Estimated by a model fitted to DFT

We ran ML-estimated HSE06 on the F_i-Mn_i complex in silicon (remark: shallow levels aren't counted) and found that its +2/+1 ionization level above the VBM is 0.09 eV. When a nearest-neighbor pair of an yttrium atom occupying a boron site and sulfur replacing a nitrogen atom in c-BN is calculated with surrogate HSE06 (remark: shallow levels aren't counted), the position of the +2/+1 level above the VBM is 0.13 eV. When Mg on the Si sublattice paired with the Al-on-Si substitution at nearest-neighbour distance in zircon-type HfSiO4 is calculated with ML-estimated HSE06 (remark: shallow levels aren't counted), the location of ε(-1/-2) above the valence band edge is 1.93 eV. We ran ML-HSE06 on a complex of a C_O substitution and a vacant oxygen site in wurtzite ZnO (space group P63mc) (remark: shallow levels aren't counted) and found that its ε(+1/0) − E_V is 1.98 eV. When a zirconium atom occupying a silicon site beside a scandium atom occupying a silicon site in α-quartz SiO2 is calculated with ML-estimated HSE06 (remark: shallow levels aren't counted), the (+1/0) level measured from the valence band maximum is 0.64 eV. We ran surrogate HSE06 on a B_Sr substitution next to a Ge_Sr substitution in tetragonal SrTiO3 (space group I4/mcm) (remark: shallow levels aren't counted) and found that its ε(+4/+3) referenced to the valence band edge is 0.26 eV. When substitutional Hf on the La site next to Ga at a site normally held by La in hexagonal La2O3 is calculated with surrogate HSE06 (remark: shallow levels aren't counted), the ε(-1/-3) − E_V is 4.98 eV. We ran estimated HSE06 on Br in place of one O atom next to interstitial Li in monoclinic HfO2 (remark: shallow levels aren't counted) and found that its ε(+2/0) referenced to the valence band edge is 4.92 eV. We ran ML-HSE06 on a complex of In replacing a Ce atom and an extra, interstitial Ni atom in ceria (CeO2) (space group Fm-3m) (remark: shallow levels aren't counted) and found that its ε(+1/0) referenced to the valence band edge is 2.21 eV. We ran ML-estimated HSE06 on S on Si's site next to interstitial H in SiGe, ordered as zinc blende (the real alloy is random) (remark: shallow levels aren't counted) and found that its thermodynamic charge transition level (0/-1) from the valence band is 1.01 eV. We ran ML-HSE06 on Na occupying one Zn site and Al occupying one Zn site side by side in crystalline InGaZnO4, with Ga and Zn ordered in rows (remark: shallow levels aren't counted) and found that its ε(+1/0) referenced to the valence band edge is 0.1 eV. We ran ML-predicted HSE06 on the Cr-on-Si substitution directly beside the La-on-C substitution in 3C-SiC (remark: shallow levels aren't counted) and found that its ε(+3/+2) above the valence band maximum is 0.3 eV. We ran ML-DFT-HSE06 on the complex formed by potassium at an interstitial site and vanadium at an interstitial site in cubic diamond (C) (remark: shallow levels aren't counted) and found that its (+/2+) level relative to the valence band maximum is 2.32 eV. When Lu at a site normally held by In paired with Li on the In sublattice at nearest-neighbour distance in zinc-blende InP is calculated with ML-HSE06 (remark: shallow levels aren't counted), the 0/-1 level relative to the VBM is 0.19 eV. When a nearest-neighbor pair of a sodium atom at an interstitial site and phosphorus in place of one oxygen atom in wurtzite BeO is calculated with estimated HSE06 (remark: shallow levels aren't counted), the thermodynamic charge transition level (+2/+1) from the valence band is 2.14 eV. When the F_i defect directly beside C on the O sublattice in α-Al2O3 is calculated with surrogate HSE06 (remark: shallow levels aren't counted), the location of ε(0/-1) above the valence band edge is 3.85 eV. When the nearest-neighbour pair of As substituting for N and an interstitial Cr atom in w-AlN is calculated with surrogate HSE06 (remark: shallow levels aren't counted), the transition level for 0/-1 relative to the VBM is 5.31 eV. When the 1NN complex of the F_O substitutional defect with substitutional Zr on the O site in monoclinic ZrO2 (space group P21/c) is calculated with surrogate HSE06 (remark: shallow levels aren't counted), the +1/0 charge-state transition energy above the VBM is 4.35 eV. We ran estimated HSE06 on a single S atom replacing O directly beside the As-on-O substitution in monoclinic Ga2O3 (remark: shallow levels aren't counted) and found that its transition level above valence band (+3/+1) is 1.64 eV. When Si on N's site next to Zn on Ga's site in wurtzite GaN is calculated with ML-estimated HSE06 (remark: shallow levels aren't counted), the transition level for +2/0 relative to the VBM is 1.09 eV. When the C_O-Li_i pair in Si2N2O (space group Cmc21) is calculated with ML-HSE06 (remark: shallow levels aren't counted), the 0/-1 level relative to the VBM is 3.08 eV. We ran ML-predicted HSE06 on a single Ta atom replacing Zr immediately neighbouring the Ge_Si substitutional defect in ZrSiO4 (space group I41/amd) (remark: shallow levels aren't counted) and found that its transition level above valence band (+1/0) is 5.09 eV. We ran ML-predicted HSE06 on Ag on the Zr site next to Sr in place of one Hf atom in HfZrO4 (space group Pc) (an ordered alloy) (remark: shallow levels aren't counted) and found that its position of the -3/-4 level above the VBM is 2.1 eV. We ran ML-HSE06 on Sr on the Si site beside La replacing a Si atom in β-Si3N4 (remark: shallow levels aren't counted) and found that its location of ε(-1/-2) above the valence band edge is 2.36 eV.